Learned estimates of DFT results (not simulated directly).

We ran ML-r2SCAN on As2 Ga1 Sc1 (space group Pnma, orthorhombic) and found that its rms Fermi velocity is 4.4 ×10⁵ m/s.

When Ag1 Cu1 La2 Li4 (space group Amm2, orthorhombic) is calculated with ML-r2SCAN, the rms Fermi velocity is 3.3 ×10⁵ m/s.

When Ni1 Pt5 Si5 Zn1 (space group Cmmm, orthorhombic) is calculated with ML-r2SCAN, the rms Fermi velocity is 6.2 ×10⁵ m/s.

When In2 Pt1 Y2 (space group Immm, orthorhombic) is calculated with ML-r2SCAN, the rms Fermi velocity is 4.8 ×10⁵ m/s.

When Mo1 Sb2 Zr6 (space group P-62m, hexagonal) is calculated with ML-r2SCAN, the rms Fermi velocity is 2.5 ×10⁵ m/s.

We ran ML-r2SCAN on Cu1 Ir3 Si1 (space group R-3m, rhombohedral) and found that its rms Fermi velocity is 5.1 ×10⁵ m/s.

We ran ML-r2SCAN on Hf1 Sc3 Zn4 (space group P4/mmm, tetragonal) and found that its rms Fermi velocity is 3.4 ×10⁵ m/s.

We ran ML-r2SCAN on Pt2TaSe4 (space group P-1) and found that its rms Fermi velocity is 3.2 ×10⁵ m/s.

When Hf1 Nb1 Ni1 Si2 (space group R-3, rhombohedral) is calculated with ML-r2SCAN, the rms Fermi velocity is 2.8 ×10⁵ m/s.

When Dy1 Ru1 Y1 (space group P4/nmm, tetragonal) is calculated with ML-r2SCAN, the rms Fermi velocity is 4.4 ×10⁵ m/s.

When TaNiIr (space group P63/mmc) is calculated with ML-r2SCAN, the rms Fermi velocity is 4.4 ×10⁵ m/s.

We ran ML-r2SCAN on La1 Pd9 Pt2 (space group P4/mbm, tetragonal) and found that its rms Fermi velocity is 2.4 ×10⁵ m/s.

When Ca3 Ge2 Zn1 (space group Pnma, orthorhombic) is calculated with ML-r2SCAN, the rms Fermi velocity is 2.6 ×10⁵ m/s.

When Cr1 Rh6 Te2 (space group I4mm, tetragonal) is calculated with ML-r2SCAN, the rms Fermi velocity is 2.7 ×10⁵ m/s.

When Al6 Co1 La1 (space group P4/mmm, tetragonal) is calculated with ML-r2SCAN, the rms Fermi velocity is 6.1 ×10⁵ m/s.

When Ca4NiPt8 (space group Pmm2) is calculated with ML-r2SCAN, the rms Fermi velocity is 4.1 ×10⁵ m/s.

We ran ML-r2SCAN on Al1 Ti1 V2 (space group F-43m, cubic) and found that its rms Fermi velocity is 2.7 ×10⁵ m/s.

When Ag1 Ba3 In3 Pd2 (space group P-62m, hexagonal) is calculated with ML-r2SCAN, the rms Fermi velocity is 4.7 ×10⁵ m/s.

We ran ML-r2SCAN on Ir5 Sb2 Sc2 Zn1 (space group P4/mbm, tetragonal) and found that its rms Fermi velocity is 5.4 ×10⁵ m/s.

When B5 Fe1 Pd12 (space group Immm, orthorhombic) is calculated with ML-r2SCAN, the rms Fermi velocity is 3.9 ×10⁵ m/s.

We ran ML-r2SCAN on Au4 Y3 Zr1 (space group R-3m, rhombohedral) and found that its rms Fermi velocity is 4.7 ×10⁵ m/s.

We ran ML-r2SCAN+rVV10 on Bi1 Ca2 Te3 (space group I-42m, tetragonal) and found that its rms Fermi velocity is 11 ×10⁵ m/s.

We ran ML-r2SCAN on Mn4 Nb1 Os2 Tb1 Zr1 (space group I4/mmm, tetragonal) and found that its rms Fermi velocity is 2.3 ×10⁵ m/s.

We ran ML-r2SCAN on Ca3Sr4Ag4 (space group Immm) and found that its rms Fermi velocity is 3.9 ×10⁵ m/s.